However they are worded, all statements below give machine-learned estimates of the named method's results, not calculations or measurements. Some random noise has been added.

ML-predicted HSE06 binding energy for an extra Ni atom between lattice sites taken up by an empty O lattice site in anatase TiO2 (remark: all defects neutral): about 0.5 eV.
The pair binding energy (energy of the isolated neutral defects minus that of the neutral pair) that ML-predicted HSE06 assigns to the nearest-neighbour pair of one Pd atom in place of a host Hf atom and the Mn_i defect in HfO2 (P21/c) is 6.3 eV.
With ML-predicted HSE06, the pair binding energy (neutral charge states, negative if unbound) for the 1NN complex of a vacancy on the S sublattice with Ni on the W sublattice in bulk 2H-WS2 is 1.69 eV.
System: the nearest-neighbour pair of Se at a site normally held by S and a single Sr atom replacing Mo in monolayer MoS2 (remark: all defects neutral); functional: ML-predicted HSE06; defect-pair binding energy: 0.2 eV.
Estimated defect binding energy (pair and separate parts all uncharged, positive means bound) for monoclinic ZrO2 containing the In_Zr substitutional defect and the Co interstitial as nearest neighbours (ML-predicted HSE06): 4.6 eV.
[ML-predicted HSE06] The pair stabilization energy (energy saved by combining two neutral defects into a neutral complex) for the nearest-neighbour configuration of the C-on-F substitution and an extra B atom between lattice sites in fluorite CaF2 is about 6.91 eV.
ML-predicted HSE06 puts the neutral-pair binding energy for an interstitial vanadium atom in the first coordination shell of As on the S sublattice in bulk 2H-MoS2 at about 1.5 eV.
We consider an interstitial B atom adjacent to an extra Co atom between lattice sites in diamond, for which the ML-predicted HSE06 neutral complex binding energy is 4.52 eV.
Entry for a single Te atom replacing O and one Na atom in an interstitial position in adjacent positions in the CeO2 lattice: ML-predicted HSE06 binding energy (neutral pair relative to its separate neutral parts, positive if bound) = -0.18 eV.
